Surrogate-model predictions

{"compound": "α-Al2O3", "system": "Cr_i interstitial next to a F_i interstitial", "method": "ML-predicted HSE06", "energy gain upon Cr_i(0) + F_i(-1) → Cr_i–F_i(-1) [eV]": 0.45}